Crystal	Space group	Theory	Remark	Maximum zone-center phonon frequency (no LO-TO splitting) [cm^-1]
Na2Rb3KTa2O8	P1	ML-PBE0	without LO-TO splitting	868
SrHf17TiO37	R32	ML-PBE0	without LO-TO splitting	802